Estimates from a network trained on simulations:

an ML model of the study of adsorption in HSE06+D4 (starting from r2SCAN's structures) predicts that the (100) surface of CaTiN2 (Pna21) has a N adsorption energy (HSE06+D4) of 0.5 eV.

an ML model of the study of adsorption in HSE06 (starting from r2SCAN's structures) gives CuPt2O3(1 0 0) surface (P2/m, no. 10) a H adsorption energy (HSE06) of -0.9 eV.

ML-RPBE gives HfTaPS(1 0 0) surface (Imm2, no. 44) an energy of adsorption of CO (GGA-RPBE) of -2.0 eV.

ML-RPBE predicts that orthorhombic Co2Si(0 1 3) surface has an energy of adsorption of OH (GGA-RPBE) of -0.2 eV.